{"formula": "ordered Cs0.5Na0.5LiS", "sg": "P21", "xc": "ML-r2SCAN+rVV10", "remark": "without LO-TO splitting", "highest optical phonon frequency at Γ [cm⁻¹]": 396}
{"formula": "Li4P2S6", "sg": "P-3m1", "xc": "ML-r2SCAN meta-GGA", "remark": "without LO-TO splitting", "highest optical phonon frequency at Γ [cm⁻¹]": 607}
{"formula": "RbAl5S8", "sg": "C2/m", "xc": "ML-r2SCAN meta-GGA", "remark": "without LO-TO splitting", "highest optical phonon frequency at Γ [cm⁻¹]": 489}
{"formula": "FeTeSe", "sg": "P21/c", "xc": "ML-r2SCAN meta-GGA", "remark": "without LO-TO splitting", "highest optical phonon frequency at Γ [cm⁻¹]": 263}
{"formula": "ZnFeV2O7", "sg": "P-1", "xc": "ML-r2SCAN+U", "remark": "without LO-TO splitting", "highest optical phonon frequency at Γ [cm⁻¹]": 916}
{"formula": "Hf(PO4)F", "sg": "C2/m", "xc": "ML-r2SCAN meta-GGA", "remark": "without LO-TO splitting", "highest optical phonon frequency at Γ [cm⁻¹]": 1158}
{"formula": "Ga9Al7O24", "sg": "R3", "xc": "ML-r2SCAN meta-GGA", "remark": "without LO-TO splitting", "highest optical phonon frequency at Γ [cm⁻¹]": 789}
{"formula": "ZrP2O7", "sg": "P212121", "xc": "ML-r2SCAN meta-GGA", "remark": "without LO-TO splitting", "highest optical phonon frequency at Γ [cm⁻¹]": 1279}
{"formula": "LaAsO4", "sg": "I41/amd", "xc": "ML-r2SCAN meta-GGA", "remark": "without LO-TO splitting", "highest optical phonon frequency at Γ [cm⁻¹]": 863}
{"formula": "Sr2MoO5", "sg": "I4mm", "xc": "ML-r2SCAN meta-GGA", "remark": "without LO-TO splitting", "highest optical phonon frequency at Γ [cm⁻¹]": 909}
{"formula": "MgSc3GeN5", "sg": "R3m", "xc": "ML-r2SCAN meta-GGA", "remark": "without LO-TO splitting", "highest optical phonon frequency at Γ [cm⁻¹]": 742}
{"formula": "ordered YScGa0.5Al1.5S6", "sg": "P-1", "xc": "ML-HSE06 hybrid DFT", "remark": "without LO-TO splitting", "highest optical phonon frequency at Γ [cm⁻¹]": 489}
{"formula": "Mo3Mg3N", "sg": "Fd-3m", "xc": "ML-r2SCAN meta-GGA", "remark": "without LO-TO splitting", "highest optical phonon frequency at Γ [cm⁻¹]": 632}
{"formula": "Li2ZrO3", "sg": "C2/c", "xc": "ML-HSE06 hybrid DFT", "remark": "without LO-TO splitting", "highest optical phonon frequency at Γ [cm⁻¹]": 727}
{"formula": "Ba3Mo2S9", "sg": "Cm", "xc": "ML-r2SCAN+U", "remark": "without LO-TO splitting", "highest optical phonon frequency at Γ [cm⁻¹]": 492}
{"formula": "RbMo2O2Cl7", "sg": "P312", "xc": "ML-r2SCAN+U+rVV10", "remark": "without LO-TO splitting", "highest optical phonon frequency at Γ [cm⁻¹]": 957}
{"formula": "TlInS3", "sg": "P21/c", "xc": "ML-r2SCAN meta-GGA", "remark": "without LO-TO splitting", "highest optical phonon frequency at Γ [cm⁻¹]": 366}
{"formula": "AgGa2AsTe2", "sg": "I-4m2", "xc": "ML-r2SCAN+rVV10", "remark": "without LO-TO splitting", "highest optical phonon frequency at Γ [cm⁻¹]": 252}
{"formula": "Ba5Ra15Sb2As6O8", "sg": "P-1", "xc": "ML-r2SCANh", "remark": "without LO-TO splitting", "highest optical phonon frequency at Γ [cm⁻¹]": 344}
{"formula": "SrMnF4", "sg": "I41/a", "xc": "ML-r2SCAN+U", "remark": "without LO-TO splitting", "highest optical phonon frequency at Γ [cm⁻¹]": 425}
{"formula": "Mg2Ge3S8", "sg": "P4332", "xc": "ML-r2SCAN0", "remark": "without LO-TO splitting", "highest optical phonon frequency at Γ [cm⁻¹]": 418}
{"formula": "ZrVO4F", "sg": "P2221", "xc": "ML-r2SCAN meta-GGA", "remark": "without LO-TO splitting", "highest optical phonon frequency at Γ [cm⁻¹]": 988}
{"formula": "Pr2Sm4Lu3Sb3O18", "sg": "Pc", "xc": "ML-r2SCANh", "remark": "without LO-TO splitting", "highest optical phonon frequency at Γ [cm⁻¹]": 698}
{"formula": "ordered K1.75Na0.25CdGe", "sg": "P-1", "xc": "ML-r2SCAN meta-GGA", "remark": "without LO-TO splitting", "highest optical phonon frequency at Γ [cm⁻¹]": 225}
{"formula": "BeAl3Sb3S", "sg": "Pmn21", "xc": "ML-HSEsol", "remark": "without LO-TO splitting", "highest optical phonon frequency at Γ [cm⁻¹]": 521}
{"formula": "TbLiTe2", "sg": "P3m1", "xc": "ML-r2SCANh", "remark": "without LO-TO splitting", "highest optical phonon frequency at Γ [cm⁻¹]": 295}
{"formula": "YMnInS3", "sg": "Pnma", "xc": "ML-r2SCAN+rVV10", "remark": "without LO-TO splitting", "highest optical phonon frequency at Γ [cm⁻¹]": 337}
{"formula": "Sr3BeTe4", "sg": "P-43m", "xc": "ML-r2SCAN+rVV10", "remark": "without LO-TO splitting", "highest optical phonon frequency at Γ [cm⁻¹]": 328}
{"formula": "PbFCl-type NdSeF", "xc": "ML-r2SCAN meta-GGA", "remark": "without LO-TO splitting", "highest optical phonon frequency at Γ [cm⁻¹]": 306}
{"formula": "AgBiSF2", "sg": "Cmcm", "xc": "ML-r2SCAN meta-GGA", "remark": "without LO-TO splitting", "highest optical phonon frequency at Γ [cm⁻¹]": 385}
{"formula": "Ta2Pd3Se8", "sg": "Pbam", "xc": "ML-HSE06+D3", "remark": "without LO-TO splitting", "highest optical phonon frequency at Γ [cm⁻¹]": 287}
{"formula": "Ag2Mn3(V2O7)2", "sg": "P-1", "xc": "ML-r2SCAN+U", "remark": "without LO-TO splitting", "highest optical phonon frequency at Γ [cm⁻¹]": 903}